Estimated by a model fitted to DFT

{"formula": "θ-Al2O3", "sg": "C2/m", "case": "As on O's site next to Nb on Al's site", "xc": "ML-estimated HSE06 hybrid DFT", "binding energy (positive if they attract) (between neutral defects) [eV]": 2.55}
{"formula": "monoclinic HfO₂", "sg": "#14", "case": "K–I defect pair (Kᵢ–I_O)", "xc": "estimated HSE06 hybrid DFT", "binding energy (positive if they attract) (I_O(+3) + K_i(+1) → I_O–K_i(+4)) [eV]": -0.34}
{"formula": "wurtzite AlN", "sg": "P63mc", "case": "La on Al's site next to N on Al's site", "xc": "estimated HSE06 hybrid DFT", "binding energy (positive if they attract) (La_Al(0) + N_Al(+1) → La_Al–N_Al(+1)) [eV]": 1}
{"formula": "diamond cubic Si", "sg": "Fd-3m", "case": "interstitial Cu next to interstitial vanadium (V, which isn't a vacancy)", "xc": "ML-HSE06 hybrid DFT", "remark": "shallow levels aren't counted", "transition level above valence band (+1/0) [eV]": 0.69}
{"formula": "quartz-type GeO₂", "case": "N–Te defect pair (Nᵢ–Te_O)", "xc": "ML-HSE06 hybrid DFT", "remark": "shallow levels aren't counted", "transition level above valence band (+1/0) [eV]": 3.26}
{"formula": "ordered Hf₀.₅Zr₀.₅O₂", "sg": "#7", "case": "Zn–Fe defect pair (ZnHf–FeHf), ordered alloy phase", "xc": "ML-estimated HSE06 hybrid DFT", "remark": "shallow levels aren't counted", "transition level above valence band (-2/-3) [eV]": 1.64}
{"formula": "zinc-blende SiGe", "sg": "F-43m", "case": "Ag on Ge's site next to As on Ge's site, an ordered alloy", "xc": "ML-HSE06 hybrid DFT", "binding energy (positive if they attract) (Ag_Ge(-2) + As_Ge(+1) → Ag_Ge–As_Ge(-1)) [eV]": 0.73}
{"formula": "monoclinic ZrO₂", "sg": "#14", "case": "migration of the Se_O–V_O pair, 2+ charge state", "xc": "ML-HSE06 hybrid DFT", "migration barrier [eV]": 2.52}
{"formula": "zinc-blende CdTe", "sg": "#216", "case": "Si diffusing interstitially, 1+ charge state", "xc": "estimated r2SCAN meta-GGA", "migration barrier [eV]": 0.68}
{"formula": "CuAu-I ordered In₀.₅Ga₀.₅As", "sg": "#115", "case": "Ni–Cl defect pair (Niᵢ–Cl_As), ordered alloy phase", "xc": "estimated HSE06 hybrid DFT", "binding energy (positive if they attract) (Cl_As(+1) + Ni_i(0) → Cl_As–Ni_i(+1)) [eV]": 0.28}
{"formula": "α-quartz SiO₂", "case": "O–Zn defect pair (Oᵢ–Zn_Si)", "xc": "ML-estimated HSE06 hybrid DFT", "remark": "shallow levels aren't counted", "transition level above valence band (+1/0) [eV]": 1.18}
{"formula": "Cu2O", "sg": "Pn-3m", "case": "Mn migration by the interstitial mechanism, cuprite, charge +3", "xc": "ML-estimated r2SCAN meta-GGA", "migration barrier [eV]": 0.62}
{"formula": "diamond-cubic Ge", "case": "Ta–In defect pair (TaGe–InGe)", "xc": "ML-estimated HSE06 hybrid DFT", "binding energy (positive if they attract) (In_Ge(-1) + Ta_Ge(+1) → In_Ge–Ta_Ge(0)) [eV]": 0.46}
{"formula": "4H-SiC", "sg": "P63mc", "case": "Pd on Si's site next to a vacancy of C", "xc": "surrogate HSE06 hybrid DFT", "remark": "shallow levels aren't counted", "transition level above valence band (-1/-2) [eV]": 2.5}
{"formula": "cubic GaP", "case": "Zr–Zr defect pair (ZrGa–ZrGa)", "xc": "ML-predicted HSE06 hybrid DFT", "binding energy (positive if they attract) (Zr_Ga(0) + Zr_Ga(0) → Zr_Ga–Zr_Ga(0)) [eV]": 0.66}
{"formula": "zinc-blende InP", "sg": "#216", "case": "W diffusing interstitially, 1+ charge state", "xc": "estimated HSE06 hybrid DFT", "migration barrier [eV]": 1.18}
{"formula": "2H-MoS₂", "case": "Ni–Zn defect pair (Niᵢ–Zn_Mo)", "xc": "ML-HSE06 hybrid DFT", "binding energy (positive if they attract) (Zn_Mo(-1) + Ni_i(+1) → Zn_Mo–Ni_i(0)) [eV]": 1.15}
{"formula": "rutile SnO2", "sg": "P42/mnm", "case": "Mg on Sn's site next to interstitial O", "xc": "ML-predicted HSE06 hybrid DFT", "binding energy (positive if they attract) (Mg_Sn(0) + O_i(+1) → Mg_Sn–O_i(+1)) [eV]": 2.04}
{"formula": "rhombohedral LaAlO3", "sg": "R-3c", "case": "Li on La's site next to a vacancy of La", "xc": "surrogate HSE06 hybrid DFT", "binding energy (positive if they attract) (between neutral defects) [eV]": 1.39}
{"formula": "h-BN", "sg": "#194", "case": "Ta–O defect pair (TaB–ON)", "xc": "ML-HSE06 hybrid DFT", "binding energy (positive if they attract) (Fermi level at the conduction band's bottom) [eV]": 3.55}
{"formula": "wurtzite ZnO", "case": "Sr–Ag defect pair (SrZn–AgZn)", "xc": "surrogate HSE06 hybrid DFT", "binding energy (positive if they attract) (Ag_Zn(-1) + Sr_Zn(0) → Ag_Zn–Sr_Zn(-1)) [eV]": 0.04}
{"formula": "zinc-blende AlAs", "sg": "F-43m", "case": "Mg on Al's site next to Mg on Al's site", "xc": "surrogate HSE06 hybrid DFT", "remark": "shallow levels aren't counted", "transition level below conduction band (0/-1) [eV]": 2.08}
{"formula": "wurtzite GaN", "sg": "P63mc", "case": "vacancy of Ga next to interstitial Co", "xc": "ML-HSE06 hybrid DFT", "binding energy (positive if they attract) (v_Ga(-1) + Co_i(+1) → v_Ga–Co_i(0)) [eV]": 4.01}
{"formula": "hexagonal La₂O₃", "case": "Si–Cu defect pair (SiLa–CuLa)", "xc": "ML-estimated HSE06 hybrid DFT", "binding energy (positive if they attract) (between neutral defects) [eV]": 3.88}
{"formula": "cubic Y₂O₃", "case": "Li–Al defect pair (LiY–AlY)", "xc": "ML-predicted HSE06 hybrid DFT", "binding energy (positive if they attract) (Al_Y(0) + Li_Y(-2) → Al_Y–Li_Y(-2)) [eV]": 0.34}
{"formula": "InGaZnO₄", "sg": "#10", "case": "P–Ge defect pair (PIn–GeZn), ordered alloy phase", "xc": "ML-predicted HSE06 hybrid DFT", "remark": "shallow levels aren't counted", "transition level above valence band (+4/+2) [eV]": 2.26}
{"formula": "MgO", "sg": "#225", "case": "Co–F defect pair (Coᵢ–F_O)", "xc": "surrogate HSE06 hybrid DFT", "remark": "shallow levels aren't counted", "transition level above valence band (+3/+2) [eV]": 2.48}
{"formula": "In2O3", "sg": "Ia-3", "case": "Na migration by the vacancy mechanism, bixbyite, on In's site, paired with a vacancy of In, charge -5", "xc": "estimated r2SCAN meta-GGA", "migration barrier [eV]": 1.94}
{"formula": "Sc2O3", "sg": "Ia-3", "case": "vanadium migration by the interstitial mechanism, bixbyite, charge +3", "xc": "ML-predicted r2SCAN meta-GGA", "migration barrier [eV]": 1.84}
{"formula": "beta-Ga₂O₃", "sg": "#12", "case": "P–Li defect pair (PGa–LiGa)", "xc": "ML-HSE06 hybrid DFT", "binding energy (positive if they attract) (Li_Ga(0) + P_Ga(+2) → Li_Ga–P_Ga(+2)) [eV]": 0.82}
{"formula": "HfSiO4", "sg": "I41/amd", "case": "Re migration by the interstitial mechanism, zircon-type, charge +2", "xc": "ML-estimated HSE06 hybrid DFT", "migration barrier [eV]": 1.09}
{"formula": "ceria (CeO₂)", "sg": "#225", "case": "vacancy–C defect pair (VCe–CO)", "xc": "ML-predicted HSE06 hybrid DFT", "binding energy (positive if they attract) (C_O(+6) + v_Ce(-4) → C_O–v_Ce(+2)) [eV]": 5.41}